{"formula": "monoclinic Cu₂(PO₄)F", "sg": "C2/c", "case": "Cu vacancy diffusion, ion charge: 2, path: the easiest", "xc": "ML-HSE06 on a learned potential's paths", "migration energy ΔEm [eV]": 0.85}